Properties predicted by machine learning for materials that may not exist (not calculations).

With ML-r2SCAN+rVV10 shifted to the HSE06 gap, we obtain for Al2O2Cl4 [P21/c] a direct absorption edge (α = 10 μm⁻¹) of 6.76 eV.